These calculated values have been blurred a little, so none is exact.

Turning to an InGaP (In fraction 0.6875)/InAlAs (In fraction 0.25) heterostructure, pseudomorphic on GaAs(001), the approximate HSE06 with spin–orbit coupling valence band offset of In0.6875Ga0.3125P with respect to In0.25Al0.75As amounts to about -0.27 eV.
Turning to the 2D heterostructure TiNBr/MoS2 (remark: this method failed a lab check: barrier for holes), the approximate r2SCAN+rVV10 with HSE06 band edges valence band offset of MoS2 with respect to TiNBr amounts to about 1.40 eV.
The Eb for Ga_Zr⁻ + Ti_Zr⁻ -> (Ga_Zr–Ti_Zr)²⁻ (positive if bound) obtained with approximate HSE06 for the titanium–gallium complex (TiZr–GaZr) in monoclinic zirconium(IV) oxide (P21/c) is about -0.1 eV.
The (0/-) acceptor level below the conduction band obtained with approximate HSE06 for Cl on Se's site next to interstitial H in 2H-WSe2 (P63/mmc) is -0.14 eV.
The value we adopt for the approximate r2SCAN+rVV10 unrelaxed interfacial cleavage energy of monolayer SnSe on Hf(10-10) (remark: the sheet didn't stay whole) is about 4.3 J/m2.
Evaluating the band offset shift (Si0.75Ge0.25 − Si) for N substituting for Ge or Si at the Si0.75Ge0.25/Si(001) heterointerface (0.84·10¹⁴ at./cm²) (remark: another sort of site lies lower; the alloy is an ordered stand-in; a nearly equal site gives another shift) with approximate r2SCAN gives 0.01 eV.
For the hydrogen–titanium complex (H_i–Ti_Hf) in monoclinic HfZrO4 (hafnium zirconate) (Pc, ordered mixed crystal), the approximate PBE0 Eb for Ti_Hf⁻ + H_i⁺ -> (Ti_Hf–H_i)⁰ (positive if bound) is about 0.65 eV.
